Surrogate-model predictions

At the estimated r2SCAN+rVV10 level, hexagonal WN(0001) on top of rhombohedral NaScO2(10-14) (remark: this method failed a lab check: work of separation) shows an interface separation energy of 1.61 J m-2. According to estimated r2SCAN+rVV10, triclinic Te3SeO8(001) on top of monoclinic Sr2B2O5(001) has an interface separation energy of 0.4 J m-2. According to estimated r2SCAN+rVV10, Cmcm ZrSi2(021) on Cmcm Hf3AlN(001) has an interface separation energy of 2.98 J m-2. At the estimated r2SCAN+rVV10 level, hexagonal Hf(10-11) on top of cubic ZrIr3(100) shows an interface separation energy of 6.62 J m-2. At the estimated r2SCAN+rVV10 level, Fm-3m CoSi2(110) on Ia-3 In2O3(110) (remark: this method failed a lab check: work of separation) shows an interface separation energy of 2.36 J m-2. According to estimated r2SCAN+rVV10, Fd-3m NdMg2(111) on C2/c ZnSiO3(100) (remark: this method failed a lab check: work of separation) has an interface separation energy of 2.51 J m-2. According to estimated r2SCAN+rVV10, Pm-3m NbRh3(110) on Fm-3m ZrN(100) has an interface separation energy of 3.26 J m-2. At the estimated r2SCAN+rVV10 level, bcc Na(100) on top of cubic Ti2C(100) shows an interface separation energy of 0.86 J m-2. At the estimated r2SCAN+rVV10 level, rhombohedral HgIn(01-12) on top of hexagonal BaAg5(10-10) shows an interface separation energy of 1.41 J m-2. According to estimated r2SCAN+rVV10, Al3Sc(111) on top of VN(001) (remark: this method has passed no lab check, and failed one on pairs that react) has a work of interfacial separation per unit area of 1.87 J m-2. At the estimated r2SCAN+rVV10 level, Mg(0001) on top of YSi(111) (remark: this method has passed no lab check, and failed one on pairs that react) shows a work of interfacial separation per unit area of 1.35 J m-2. According to estimated r2SCAN+rVV10, hexagonal Pt2Si3(10-10) on top of L12 CuAu3(100) has an interface separation energy of 2.55 J m-2. At the estimated r2SCAN+rVV10 level, orthorhombic BaAg2(011) on top of trigonal Ho2O2Se(01-11) (remark: this method failed a lab check: work of separation) shows an interface separation energy of 0.97 J m-2. According to estimated r2SCAN+rVV10, Pnma HfSi(001) on Ibam Ba2ZnBi2(010) (remark: this method failed a lab check: work of separation) has an interface separation energy of 0.95 J m-2. According to estimated r2SCAN+rVV10, Cu3Au(111) on GeO2(110) (rutile structure) (remark: this method failed a lab check: a work of adhesion's change between two substrates) has a work of interfacial separation per unit area of 1.1 J m-2. According to estimated r2SCAN+rVV10, tetragonal ZrAl3(001) on top of hexagonal ZnS(10-10) [4H polytype] (remark: this method failed a lab check: work of separation) has an interface separation energy of 1.26 J m-2.